Crystal & Symmetry & Case & Theory & Remark & Result \\
\hline
SnCoAgS$_4$ & #74 & - & ML-r²SCAN & without LO-TO splitting & highest-frequency Γ mode without LO–TO splitting 387 cm⁻¹ \\
Ba$_2$Bi$_2$O$_2$TeSe & #99 & - & ML-r²SCAN & - & estimated bandgap 0.0 eV \\
Zn$_{15}$Mn$_2$La$_2$ & #166 & (01$\bar{1}$5) surface plane & ML-r²SCAN & - & work function Φ 3.8 eV \\
SrCu3V4O12 & R-3 & - & ML-r²SCAN+U & - & G 118 GPa \\